ML estimates for possibly hypothetical materials (not first-principles results):

TbZn(110) [Pm-3m]/Rb<sub>2</sub>Te(110) [Fm-3m] stack / ML-r2SCAN+rVV10 (remark: this method failed a lab check) / interface separation energy: 0.70 J m-2
Ti<sub>2</sub>GaN(10-10) [P6<sub>3</sub>/mmc]/GaN(100) [F-43m] stack / ML-r2SCAN+rVV10 (remark: this method failed a lab check) / interface separation energy: 3.25 J m-2
Co(110) [Fm-3m]/SiO<sub>2</sub>(10-11) [P3<sub>2</sub>21] stack, lattice match 2 / ML-r2SCAN+rVV10 (remark: this method failed a lab check) / interface separation energy: 2.24 J m-2
I41/amd Sn(110) on Pnma LaYO3(100) / ML-r2SCAN+rVV10 (remark: this method failed a lab check) / interface separation energy: 0.96 J m-2
Fm-3m SrO(100) on Fm-3m Co(111) / ML-r2SCAN+rVV10 (remark: this method failed a lab check) / interface separation energy: 1.15 J m-2
LuNiSb(100) [F-43m]/Cu<sub>2</sub>CdSnS<sub>4</sub>(001) [I-42m] stack / ML-r2SCAN+rVV10 (remark: this method failed a lab check) / interface separation energy: 1.81 J m-2
Er(10-10) [P6<sub>3</sub>/mmc]/Gd<sub>2</sub>Sn<sub>2</sub>O<sub>7</sub>(110) [Fd-3m] stack / ML-r2SCAN+rVV10 (remark: this method failed a lab check) / interface separation energy: 3.97 J m-2
RbCaF<sub>3</sub>(100) [Pm-3m]/ThNiSn(110) [F-43m] stack / ML-r2SCAN+rVV10 (remark: this method failed a lab check) / interface separation energy: 0.90 J m-2
MgTa<sub>2</sub>O<sub>6</sub>(101) [P4<sub>2</sub>/mnm]/PoO<sub>2</sub>(111) [Fm-3m] stack / ML-r2SCAN+rVV10 (remark: this method failed a lab check) / interface separation energy: 1.19 J m-2
Ag(100) [Fm-3m]/AgAlSe<sub>2</sub>(101) [I-42d] stack / ML-r2SCAN+rVV10 (remark: this method failed a lab check) / interface separation energy: 1.07 J m-2
ZrTe<sub>2</sub>(0001) [P-3m1]/Cs<sub>2</sub>SnCl<sub>6</sub>(100) [Fm-3m] stack / ML-r2SCAN+rVV10 (remark: this method failed a lab check) / interface separation energy: 0.17 J m-2
SrS<sub>2</sub>(001) [I4/mcm]/ScF<sub>3</sub>(110) [Pm-3m] stack, lattice match 3 / ML-r2SCAN+rVV10 (remark: this method failed a lab check) / interface separation energy: 1.03 J m-2
I-42d CaGeN2(001) on 4H SiC(0001)B, fit 2 / ML-r2SCAN+rVV10 (remark: this method failed a lab check) / interface separation energy: 4.96 J m-2
PbTiO<sub>3</sub>(100) [P4mm]/Ni<sub>3</sub>Si(110) [Pm-3m] stack / ML-r2SCAN+rVV10 (remark: this method failed a lab check) / interface separation energy: 2.40 J m-2
KI(100) [Fm-3m]/RbLaO<sub>2</sub>(0001) [R-3m] stack / ML-r2SCAN+rVV10 (remark: this method failed a lab check) / interface separation energy: 0.12 J m-2
RbBr(110) [Fm-3m]/K<sub>2</sub>Te(110) [Fm-3m] stack, lattice match 3 / ML-r2SCAN+rVV10 (remark: this method failed a lab check) / interface separation energy: 0.35 J m-2
NaBr(110) [Fm-3m]/Ba<sub>4</sub>Sb<sub>2</sub>O(001) [I4/mmm] stack / ML-r2SCAN+rVV10 (remark: this method failed a lab check) / interface separation energy: 0.45 J m-2
TiTe<sub>2</sub>(0001) [P-3m1]/Pb<sub>2</sub>ZrTiO<sub>6</sub>(110) [I4mm] [perovskite (100)] stack / ML-r2SCAN+rVV10 (remark: this method failed a lab check) / interface separation energy: 0.45 J m-2
MgAl<sub>2</sub>O<sub>4</sub>(110) [Fd-3m]/AlF<sub>3</sub>(10-14) [R-3c] stack / ML-r2SCAN+rVV10 (remark: this method failed a lab check) / interface separation energy: 2.47 J m-2
TiAl(110) [P4/mmm]/Gd<sub>2</sub>Ti<sub>2</sub>O<sub>7</sub>(100) [Fd-3m] stack / ML-r2SCAN+rVV10 (remark: this method failed a lab check) / interface separation energy: 1.57 J m-2
NbAs(001) [I4<sub>1</sub>md]/SiO<sub>2</sub>(01-11) [P3<sub>2</sub>21] stack, lattice match 3 / ML-r2SCAN+rVV10 (remark: this method failed a lab check) / interface separation energy: 2.46 J m-2
InSe(0001) [P6<sub>3</sub>/mmc]/K<sub>2</sub>Te(110) [Fm-3m] stack / ML-r2SCAN+rVV10 (remark: this method failed a lab check) / interface separation energy: 0.19 J m-2
InSb(110) [F-43m]/Lu(0001) [P6<sub>3</sub>/mmc] stack / ML-r2SCAN+rVV10 (remark: this method failed a lab check) / interface separation energy: 2.14 J m-2
La<sub>2</sub>BiO<sub>2</sub>(101) [I4/mmm]/CaCN<sub>2</sub>(01-12) [R-3m] stack / ML-r2SCAN+rVV10 (remark: this method failed a lab check) / interface separation energy: 0.70 J m-2
BaZnF<sub>4</sub>(010) [Cmc2<sub>1</sub>]/Ga<sub>7</sub>Te<sub>10</sub>(01-12) [R32] stack / ML-r2SCAN+rVV10 (remark: this method failed a lab check) / interface separation energy: 0.38 J m-2
BP(100) [F-43m]/CuGaTe<sub>2</sub>(103) [I-42d] stack / ML-r2SCAN+rVV10 (remark: this method failed a lab check) / interface separation energy: 1.82 J m-2
ScAl<sub>3</sub>C<sub>3</sub>(0001) [P6<sub>3</sub>/mmc]/NbAs<sub>2</sub>(20-1) [C2/m] stack / ML-r2SCAN+rVV10 (remark: this method failed a lab check) / interface separation energy: 1.67 J m-2
KCl(100) [Fm-3m]/ZnAl<sub>2</sub>Se<sub>4</sub>(001) [I-4] stack, lattice match 4 / ML-r2SCAN+rVV10 (remark: this method failed a lab check) / interface separation energy: 0.44 J m-2
KLaO<sub>2</sub>(10-14) [R-3m]/LaSe(100) [Fm-3m] stack / ML-r2SCAN+rVV10 (remark: this method failed a lab check) / interface separation energy: 0.77 J m-2
NaCl(100) [Fm-3m]/Ba<sub>2</sub>ZrO<sub>4</sub>(001) [I4/mmm] stack, lattice match 2 / ML-r2SCAN+rVV10 (remark: this method failed a lab check) / interface separation energy: 0.48 J m-2
Pd<sub>2</sub>Si(10-10) [P-62m]/TlCl(110) [Pm-3m] stack / ML-r2SCAN+rVV10 (remark: this method failed a lab check) / interface separation energy: 0.85 J m-2
SrAl<sub>4</sub>O<sub>7</sub>(100) [C2/c]/Cu<sub>2</sub>CdSnS<sub>4</sub>(001) [I-42m] stack / ML-r2SCAN+rVV10 (remark: this method failed a lab check) / interface separation energy: 0.67 J m-2